To the reader: each result here is what a machine-learned model estimates the named functional would give, not a calculation or measurement. Some random noise has been added.

Turning to Br on O's site next to vanadium on Si's site in α-quartz SiO2 (P3221), the ML-predicted HSE binding energy (positive if they attract) (between neutral defects) amounts to 1.59 eV.
The ML-predicted HSE data give the E_bind for neutral pair from neutral constituents (energy cost of separating the pair) for the P_O–Ni_i center in ZnO as about 2.28 eV.
Based on ML-predicted HSE, the E_bind for neutral defects (isolated defects minus complex) for Cl on S's site next to F on S's site in zinc-blende ZnS (F-43m) is estimated at 0.9 eV.
The ML-predicted HSE functional places the binding energy of the complex (positive means attraction) for neutral defects for substitutional bismuth on the cadmium site neighboring substitutional chlorine on the tellurium site in zinc-blende cadmium(II) telluride at about 0.6 eV.
In this work, the E_bind for neutral defects (energy cost of separating the pair) for a manganese interstitial neighboring a platinum interstitial in sinoite (disilicon dinitride oxide) at the ML-predicted HSE level is 2.27 eV.
ML-predicted HSE binding energy of the complex for neutral pair from neutral constituents (energy released on pairing) for the sulfur–gold complex (S$_{\mathrm{O}}$–Au$_{\mathrm{i}}$) in rutile GeO$_2$: 0.3 eV.
We consider Nb on Ge's site next to interstitial Fe in alpha-quartz GeO2 (P3121), for which the ML-predicted HSE pair binding energy (positive if bound) for neutral defects is 0.23 eV.
Question: For a complex of niobium at an interstitial site and a substitutional phosphorus impurity at the oxygen site in rutile TiO2 (P42/mnm), what is the complex binding energy (positive means attraction) for neutral pair from neutral constituents in ML-predicted HSE? Answer: 1.6 eV.
